{"compound": "monoclinic Sr4AgIn", "space_group": "C2/c", "system": "point defect V_{Sr}^×, under strontium-rich conditions", "method": "ML-r²SCAN", "defect formation energy [eV]": 1.18}
{"compound": "Zr2Ge2N", "space_group": "P63/mmc", "system": "neutral Ge vacancy, Ge-rich", "method": "ML-r²SCAN", "defect formation energy [eV]": 0.71}
{"compound": "NiRh2Pt", "space_group": "P4/mmm", "system": "neutral Ni vacancy, Ni-rich", "method": "ML-r²SCAN", "defect formation energy [eV]": 1.48}
{"compound": "orthorhombic Ba2NbN3", "space_group": "Cmce", "system": "point defect V_{N}^×, under nitrogen-rich conditions", "method": "ML-r²SCAN", "defect formation energy [eV]": 3.51}
{"compound": "BaCaSn", "space_group": "Pnma", "system": "neutral Ba vacancy, Ba-rich", "method": "ML-r2SCAN+rVV10", "defect formation energy [eV]": 2.85}
{"compound": "tetragonal ZrPd8", "space_group": "I4/mmm", "system": "point defect V_{Pd}^×, under palladium-rich conditions", "method": "ML-r²SCAN", "defect formation energy [eV]": 1.20}
{"compound": "tetragonal Zr10NiSb5", "space_group": "I422", "system": "point defect V_{Ni}^×, under nickel-rich conditions", "method": "ML-r²SCAN", "defect formation energy [eV]": 1.46}
{"compound": "orthorhombic CdBe2O3", "space_group": "Fdd2", "system": "point defect V_{O}^×, under oxygen-rich conditions", "method": "ML-r²SCAN", "defect formation energy [eV]": 4.61}
{"compound": "La3O5", "space_group": "P63/mcm", "system": "neutral La vacancy, La-rich", "method": "ML-r²SCAN", "defect formation energy [eV]": 11.77}
{"compound": "monoclinic Ca3Ac4S8", "space_group": "C2/m", "system": "point defect V_{S}^×, under sulfur-rich conditions", "method": "ML-r²SCAN", "defect formation energy [eV]": 5.17}
{"compound": "rhombohedral Sr2YTaO6", "space_group": "R32", "system": "point defect V_{Y}^×, under yttrium-rich conditions", "method": "ML-r²SCAN", "defect formation energy [eV]": 13.23}
{"compound": "orthorhombic SrLaCuS3", "space_group": "Pnma", "system": "point defect V_{S}^×, under sulfur-rich conditions", "method": "ML-r²SCAN", "defect formation energy [eV]": 4.08}